ML-r2SCAN with HSE06 band edges gives a F atom occupying an O lattice site in Ra2SiO4 (P21/c, No. 14) (Δμ at the growth limit of lowest defect ΔHf) (remark: further charges may be stable) a formation energy (EF = Eg/2) of 0.00 eV.
ML-r2SCAN with HSE06 band edges predicts that a F atom occupying an O lattice site in GaInZnO4 (Cmcm, No. 63) (Δμ at the growth limit of lowest defect ΔHf) (remark: further charges may be stable) has a formation energy (EF = Eg/2) of -0.93 eV.
ML-r2SCAN with HSE06 band edges gives Th vacancy in ThIrSb (F-43m) (in the growth that favours it most) (remark: further charges may be stable) a formation energy (EF = Eg/2) of 2.23 eV.
an ML model of the study of a defect (r2SCAN+rVV10, against HSE06's band edges) gives H at an interstitial site in Bi2GeSe4 (R-3m, No. 166) (remark: further charges may be stable) a defect formation energy for a midgap Fermi level, minimized over the allowed atomic chemical potentials of 1.19 eV.